Task: estimate the ML-r2SCAN result for V2SiO4 (space group Pmma).
Answer: ε_inf 4.66

Task: estimate the ML-r2SCAN on a learned potential's paths result for migration of the O interstitial in Mo2IrO6 (space group P42/mnm) (path: the easiest).
Answer: migration barrier 0.75 eV

Task: estimate the ML-r2SCAN result for Cu2Y3Si4 (space group C2/m).
Answer: shear modulus G 73 GPa

Task: estimate the ML-RPBE result for a (10-11)-oriented surface of strontium metatantalate (SrTa2O6) (space group P-31m).
Answer: DFT (RPBE) adsorption energy for H* 1.30 eV

Q: What does ML-r2SCAN give for HfAl3Si28Ni35(1-11) (space group P-1)?
A: The E_vac − E_F is 4.76 eV.

Q: What does ML-r2SCAN give for Sc2Ru3Ge (space group C2)?
A: The predicted band gap E_g is 0.00 eV.

Q: What does ML-r2SCAN give for GaMgYS4 (space group Imma) (remark: without LO-TO splitting)?
A: The highest optical phonon frequency at Γ is 373 cm-1.

Task: estimate the ML-r2SCAN+rVV10 with HSE06 band edges result for a ZrSiS contact to 1L-SnS (remark: this method failed a lab check).
Answer: n-SBH 1.63 eV

Q: What does ML-r2SCAN with hybrid band edges give for a Sc2Si2O7/1L-WSe2 stack (remark: a learned potential made the glass; this method failed a lab check)?
A: The electron injection barrier is 1.81 eV.

Task: estimate the ML-r2SCAN+rVV10 with HSE06 band edges result for trigonal Sm2O2Se(01-11) on cubic CdSe(110) (remark: 4f levels left out).
Answer: E_v(Sm2O2Se) - E_v(CdSe) 0.12 eV

Q: What does ML-r2SCAN+D4 give for ZrHfCS(0001) (space group P-3m1)?
A: The E_vac − E_F is 5.24 eV.

Task: estimate the ML-r2SCAN+rVV10 with HSE06 band edges result for rhombohedral Sb2Te3(0001) on cubic Si(110), fit 4.
Answer: E_v(Sb2Te3) - E_v(Si) 0.41 eV